These calculated values have been blurred a little, so none is exact

Q: What does approximate HSE06 give for a pair made of hafnium incorporated on the indium sublattice and nitrogen incorporated on the oxygen sublattice (HfIn–NO) in bixbyite indium oxide in Ia-3?
A: The binding energy Eb for Fermi level in the middle of the gap (isolated defects minus complex) is -0.34 eV.

Q: What does approximate HSE06 give for a pair made of gallium incorporated on the silicon sublattice and a potassium interstitial (Ga_{Si}–K_{i}) in alpha-quartz silica in P3_221?
A: The binding energy Eb for neutral pair from neutral constituents (isolated defects minus complex) is 7.48 eV.

Q: What does approximate HSE06 give for a pair made of aluminum on a lattice site and bismuth on a lattice site (AlSi–BiSi) in diamond cubic silicon?
A: The binding energy Eb for neutral pair from neutral constituents (isolated defects minus complex) is 1.79 eV.

Task: estimate the approximate HSE06 result for a pair made of silicon incorporated on the lanthanum sublattice and a hydrogen interstitial (Si_{La}–H_{i}) in hexagonal lanthanum oxide.
Answer: binding energy Eb for Fermi level at the host's own trapped hole's level (isolated defects minus complex) 0.64 eV

Q: What does approximate HSE06 give for a pair made of sodium incorporated on the calcium sublattice and oxygen incorporated on the fluorine sublattice (NaCa–OF) in CaF2 (calcium fluoride) in Fm-3m?
A: The binding energy Eb for Fermi level in the middle of the gap (isolated defects minus complex) is -0.31 eV.

Task: estimate the approximate HSE06 result for a pair made of sulfur incorporated on the nitrogen sublattice and zirconium incorporated on the aluminum sublattice (SN–ZrAl) in w-aluminum nitride.
Answer: binding energy Eb for (S_{N}–Zr_{Al}) (q = +2) formed from S_{N} (q = +1) + Zr_{Al} (q = +1) (isolated defects minus complex) -0.63 eV

Q: What does approximate HSE06 give for Cu on Ga's site next to In on Ga's site in zinc-blende GaAs in F-43m?
A: The binding energy Eb for (Cu_{Ga}–In_{Ga}) (q = 0) formed from Cu_{Ga} (q = 0) + In_{Ga} (q = 0) (isolated defects minus complex) is 0.41 eV.

Q: What does approximate HSE06 give for a pair made of fluorine incorporated on the sulfur sublattice and oxygen incorporated on the sulfur sublattice (FS–OS) in 2H-molybdenum disulfide?
A: The binding energy Eb for neutral pair from neutral constituents (isolated defects minus complex) is 0.34 eV.

Task: estimate the approximate HSE06 result for a pair made of a missing indium atom and a missing phosphorus atom (VIn–VP) in ZB indium phosphide (remark: v_In can rearrange into a lower defect).
Answer: binding energy Eb for (v_{In}–v_{P}) (q = -2) formed from v_{In} (q = -3) + v_{P} (q = +1) (isolated defects minus complex) 1.23 eV

Task: estimate the approximate HSE06 result for a pair made of strontium incorporated on the hafnium sublattice and strontium incorporated on the hafnium sublattice (SrHf–SrHf) in monoclinic hafnium oxide in P2_1/c.
Answer: binding energy Eb for (Sr_{Hf}–Sr_{Hf}) (q = -4) formed from Sr_{Hf} (q = -2) + Sr_{Hf} (q = -2) (isolated defects minus complex) -0.72 eV

Q: What does approximate HSE06 give for a pair made of germanium incorporated on the yttrium sublattice and nitrogen incorporated on the oxygen sublattice (GeY–NO) in cubic yttrium oxide in Ia-3 (remark: Ge_Y–N_O(+5) may not be converged)?
A: The binding energy Eb for Fermi level at the host's own trapped hole's level (isolated defects minus complex) is 0.37 eV.

Task: estimate the approximate HSE06 result for C on N's site next to O on N's site in β-Si3N4 in P63/m.
Answer: binding energy Eb for Fermi level at the valence band maximum (isolated defects minus complex) -0.19 eV